Predictions of a model fitted to DFT (not calculations)

With ML-r²SCAN, we obtain for Cr$_{14}$S$_{20}$V (#38) an ε$_2$^inter(5 eV) of 8.15.
With ML-r2SCAN+U, we obtain for As$_4$O$_{16}$V$_5$ (#2) an energy of the next same-spin conduction band above the lowest conduction band of 0.05 eV.
With ML-r²SCAN, we obtain for Ba$_4$H$_6$O (#41) an estimated volume deformation potential of the minimum direct band gap of 0.38 eV.
Calculations on Co$_2$LaNd (#160) with ML-r²SCAN yield a D(E$_F$) of 0.492 per eV per atom.
With ML-r²SCAN, we obtain for CaMg(PO4)F (C2/c) an isochoric specific heat capacity (298 K) of 0.781 J/g·K.
With ML-r2SCAN+rVV10, we obtain for Sr(111) on MoC(10$\bar{1}$0) an interface spacing of 2.21 angstrom.
With ML-r²SCAN, we obtain for Al$_2$B$_2$Pt (#65) an ε$_2$^inter(1.25 eV) of 10.3.
Calculations on As2H2KRb (P1, triclinic) with ML-r2SCAN + spin-orbit coupling yield a SOC-induced valence-band spin splitting of 2.31 meV.
Calculations on Ba$_3$La$_9$RuTi$_3$ (#44) with ML-r²SCAN yield a spectral width of the hyperbolic regime of 0.000 eV.
With ML-HSE06, we obtain for a sulfur antisite on the molybdenum site (S$_{Mo}$) in Mo$_2$S$_3$Se (#6) (remark: further charges may be stable) a transition level ε(−1/0) measured down from the CBM of 0.66 eV.
Calculations on Ag$_4$HfZn (#65) with ML-r²SCAN yield an ε$_2$^inter(2 eV) of 18.0.
With ML-r2SCANh, we obtain for Mn3Ga3NbTi2O14 (P21) a mean atomic volume of 11.5 Å3/atom.
Calculations on Au$_4$Sc$_2$YZn (#166) with ML-r²SCAN yield a D(E$_F$) of 0.490 per eV per atom.
With ML-r²SCAN, we obtain for Sr3Y (P-6m2) a single-crystal elastic constant C13 of 5 GPa.
Calculations on LaRuSn$_2$ (#62) with ML-r²SCAN yield a single-crystal elastic constant C13 of 60 GPa.
With ML-r2SCAN+rVV10, we obtain for C$_7$H$_5$WNO$_5$ (#14) a B of 15 GPa.